Estimates for ideal, clean interfaces

1. I41md NbAs(103) on Im-3m Fe(110): ML-estimated r2SCAN+rVV10 W_sep 3.4 J m-2
2. Fddd TiSi2 (010)/R-3c Ga2O3 (0001): ML-estimated r2SCAN+rVV10 (remark: this method failed a lab check: work of separation) W_sep 1.7 J m-2
3. I4/mmm Pt2Si (101)/P63/mcm Zr5Ge3 (0001): ML-estimated r2SCAN+rVV10 W_sep 3.4 J m-2
4. Pm-3m LaPd3 (111)/P63/mmc Ti2AlC (0001): ML-estimated r2SCAN+rVV10 W_sep 3.7 J m-2
5. Fm-3m NaBr (100)/Immm Sr2PdO3 (001): ML-estimated r2SCAN+rVV10 W_sep 0.6 J m-2
6. Pm-3m YB6 (110)/Fm-3m Co2FeAl (110): ML-estimated r2SCAN+rVV10 W_sep 3.7 J m-2